Machine-learning estimates, not calculations

[ML-r²SCAN] SnO (P4/nmm), Pd migration by the interstitial mechanism, tetragonal, charge +3: migration barrier = 0.89 eV
[surrogate r²SCAN] HfZrO4 (Pc), N migration by the interstitial mechanism, ordered ferroelectric, charge -1: migration barrier = 0.87 eV
[ML-predicted r²SCAN] 3C-silicon carbide, migration of the W_Si–V_Si pair, +1 charge state: migration barrier = 5.34 eV
[ML-estimated r²SCAN] zinc-blende gallium phosphide, Sn diffusing interstitially, neutral: migration barrier = 0.89 eV
[ML-r²SCAN] GaN (P63mc), Ge migration by the interstitial mechanism, wurtzite, charge 0: migration barrier = 1.03 eV
[surrogate HSE06] AlAs (F-43m), Si migration by the interstitial mechanism, zinc-blende, charge 0: migration barrier = 0.92 eV
[ML-predicted r²SCAN] bixbyite indium(III) oxide, migration of the Sr_In–V_In pair, -4 charge state: migration barrier = 2.34 eV
[ML-estimated HSE06] BeO (P63mc), Ru migration by the interstitial mechanism, wurtzite, charge +2: migration barrier = 2.65 eV
[estimated r²SCAN] zinc-blende ZnS, Mo diffusing interstitially, +3 charge state: migration barrier = 1.3 eV
[ML-estimated r²SCAN] bixbyite scandia, Pt diffusing interstitially, +2 charge state: migration barrier = 1.87 eV
[ML-predicted r²SCAN] HfO2 (Pca21), Te migration by the vacancy mechanism, polar orthorhombic, on O's site, paired with a vacancy of O, charge 0: migration barrier = 3.66 eV
[estimated r²SCAN] MoS2 (P63/mmc), Cl migration by the interstitial mechanism, bulk 2H, charge +1: migration barrier = 0.75 eV
[ML-r²SCAN] rock-salt magnesium oxide, Fe diffusing interstitially, +3 charge state: migration barrier = 0.88 eV
[ML-estimated r²SCAN] rock-salt titanium carbide, migration of the Zn_Ti–V_Ti pair: migration barrier = 4.8 eV
[ML-predicted r²SCAN] garnet YAG, Ni diffusing interstitially, +1 charge state: migration barrier = 0.52 eV
[estimated r²SCAN] rhombohedral LAO, Cr diffusing interstitially, +3 charge state: migration barrier = 2.1 eV